Machine-learning estimates, not calculations

Rh(110)/CuBS2(101); estimated r2SCAN+rVV10 (remark: this method failed a lab check: work of separation); work of interfacial separation 2.35 J/m²
Pd13Te3(100)/RbCaF3(100); estimated r2SCAN+rVV10 (remark: this method failed a lab check: work of separation); work of interfacial separation 0.67 J/m²
AlB2-type YSi2(10-11)/Sb2Te2Se(0001); estimated r2SCAN+rVV10 (remark: this method failed a lab check: work of separation); work of interfacial separation 0.42 J/m²
ZrSi2(001)/Mo2N(001); estimated r2SCAN+rVV10; work of interfacial separation 2.89 J/m²
VRh3(111)/NiAl(111); estimated r2SCAN+rVV10; work of interfacial separation 4.19 J/m²
NiB(010)/Li2CeP2(0001); estimated r2SCAN+rVV10 (remark: this method failed a lab check: work of separation); work of interfacial separation 1.14 J/m²
Ti(10-10)/BaSe(100); estimated r2SCAN+rVV10 (remark: this method failed a lab check: work of separation); work of interfacial separation 1.57 J/m²
Na(110) deposited on Si-terminated Ti3SiC2(0001) (312 MAX type); estimated r2SCAN+rVV10 (remark: this method has passed no lab check, and failed one on pairs that react); work of separation (WoS) 1.37 J/m²
Cmcm FeAl6(100) on C2/m BaBiO3(010); estimated r2SCAN+rVV10 (remark: this method failed a lab check: work of separation); work of interfacial separation 3.22 J/m²
ZrTe2(0001)/ZnSe(111)A; estimated r2SCAN+rVV10 (remark: this method failed a lab check: work of separation); work of interfacial separation 0.35 J/m²
NdPt2(111)/CdTe(111)B; estimated r2SCAN+rVV10 (remark: this method failed a lab check: work of separation); work of interfacial separation 2 J/m²
AuSn(10-10)/WN(10-10); estimated r2SCAN+rVV10; work of interfacial separation 0.9 J/m²
HoHg(111)/MgB2(10-11); estimated r2SCAN+rVV10; work of interfacial separation 2.27 J/m²
Pm-3m ZrIr3(111) on I4/mcm W5Si3(101); estimated r2SCAN+rVV10; work of interfacial separation 5.11 J/m²
MgCu2(110)/rhombohedral CuAlO2(01-12); estimated r2SCAN+rVV10 (remark: this method failed a lab check: work of separation); work of interfacial separation 1.2 J/m²
YCu5(0001)/LiTl(111); estimated r2SCAN+rVV10; work of interfacial separation 2.33 J/m²